Machine-learning estimates, not calculations

ML-predicted HSE06 predicts that interstitial C next to interstitial Ni in diamond cubic Si in Fd-3m (remark: shallow levels aren't counted) has an acceptor ionization energy (0/−) of 0.98 eV.
ML-HSE06 gives the Hf–vacancy complex (Hf(Si)–Va(N)) in beta-silicon nitride in P6₃/m, No. 176 a binding energy of the complex (> 0 is attractive) for Hf(Si)⁰ + Va(N)⁰ ⇌ (Hf(Si)–Va(N))⁰ of 1.78 eV.
ML-estimated HSE06 gives the Lu–N complex (Lu(Hf)–N(O)) in monoclinic hafnium dioxide a binding energy of the complex (> 0 is attractive) for Lu(Hf)⁻ + N(O)³⁺ ⇌ (Lu(Hf)–N(O))²⁺ of 1 eV.
ML-estimated r2SCAN predicts that vacancy-assisted diffusion of substitutional Be on C sites in C (carbon) in Fd3̄m, No. 227 (diamond-cubic, 2+ charge state) has a migration barrier of 4.14 eV.
estimated r2SCAN predicts that Se migration by the vacancy mechanism in BN in F-43m (zinc-blende, on N's site, paired with a vacancy of N, charge 0) has a migration barrier of 7.82 eV.
ML-predicted HSE06 predicts that Cd on Zr's site next to Mg on Zr's site in monoclinic ZrO2 in P21/c (remark: shallow levels aren't counted) has a charge-state transition level (+/0) referenced to the VBM of 0.56 eV.
ML-predicted r2SCAN gives interstitial Ru diffusion in Al₂O₃ (aluminium oxide) in C2/m, No. 12 (θ-phase, 2+ charge state) a migration barrier of 1.24 eV.
ML-HSE06 predicts that N migration by the interstitial mechanism in ZnO in P63mc (wurtzite, charge -1) has a migration barrier of 1.75 eV.
ML-estimated HSE06 predicts that the Na–O complex (Naᵢ–Oᵢ) in α-quartz silicon dioxide has a binding energy of the complex (> 0 is attractive) for Naᵢ⁺ + Oᵢ²⁻ ⇌ (Naᵢ–Oᵢ)⁻ of 2.9 eV.
ML-predicted HSE06 predicts that the B–Fe complex (B(Ti)–Fe(Ti)) in rutile (titania) has a binding energy of the complex (> 0 is attractive) for B(Ti)⁰ + Fe(Ti)⁺ ⇌ (B(Ti)–Fe(Ti))⁺ of 0.45 eV.
surrogate HSE06 predicts that the C–F complex (C(N)–Fᵢ) in wurtzite gallium(III) nitride (remark: shallow levels aren't counted) has a charge-state transition level (2+/0) referenced to the VBM of 0.92 eV.
estimated HSE06 gives the P–S complex (P(Ge)–S(Ge)) in germanium-I a binding energy of the complex (> 0 is attractive) for P(Ge)⁺ + S(Ge)⁰ + 2 e⁻ ⇌ (P(Ge)–S(Ge))⁻ of 0.94 eV.
ML-estimated HSE06 gives P on Si's site next to S on Si's site in 3C-SiC in F-43m a binding energy of the complex (> 0 is attractive) for Fermi level at the valence band maximum of -1.02 eV.
ML-predicted HSE06 gives the Al–W complex (Al(Y)–W(Y)) in cubic yttrium(III) oxide in Ia3̄, No. 206 (remark: shallow levels aren't counted) a charge-state transition level (−/2−) under the CBM of 0.41 eV.
ML-estimated HSE06 predicts that Na on Al's site next to Sc on Al's site in wurtzite AlN in P63mc (remark: shallow levels aren't counted) has a charge-state transition level (+/0) referenced to the VBM of 0.39 eV.
ML-HSE06 predicts that F on As's site next to Sn on Ga's site in CuAu-I ordered InGaAs2 in P-4m2 (an ordered alloy) has a binding energy of the complex (> 0 is attractive) for F(As)⁰ + Sn(Ga)⁺ ⇌ (F(As)–Sn(Ga))⁺ of 0.73 eV.